Estimates, from a fitted model

ML-estimated band gap [eV]:
Ga0.12In1.88Se3 = 1.81
RbEuPS4 = 2.29
Te3 Tm2 = 1.09
Cs$_{0.25}$Rb$_{0.75}$SbTe$_{2}$ = 0.57
Ba2 In1 La1 S5 [P$\bar{1}$] = 3.00
KNb$_{0.69}$Ta$_{0.31}$O$_{3}$ = 3.19
Si0.9Ge0.1O2 [P3121] = 7.92
Tl$_{6}$Se$_{0.99}$S$_{0.01}$I$_{4}$ = 1.89
C$_{3.96}$Hf$_{0.04}$S$_{3}$Cl$_{4}$ = 2.40
Al$_{0.5}$Mn$_{0.5}$N = 1.98
Bi$_{6.86}$V$_{0.14}$O$_{5}$F$_{11}$ = 3.83
Sr3BiO3F3 = 3.59
H2 O13 Sn6 [C2/m] = 3.69
Bi0.3Sb0.7I3 = 1.85
Gd1 La1 Se3 [P2$_{1}$/m] = 1.48
ZnO$_{0.49}$S$_{0.51}$ = 2.96
CaMg2H7Pd = 2.20
Ca3 Mn6 P6 Sb1 Tb1 = 0.51
Br1 I2 O8 V1 = 2.50
NaYb0.75Er0.25Se2 = 1.96
Mn$_{0.04}$Zn$_{1.96}$Te$_{3}$O$_{8}$ = 3.54
Cs1 Rb1 Se8 Ta2 = 1.54
Te$_{0.96}$Se$_{0.04}$P [P$\bar{3}$m1] = 0.98
La2 Li2 Pb1 S7 Sr2 = 2.61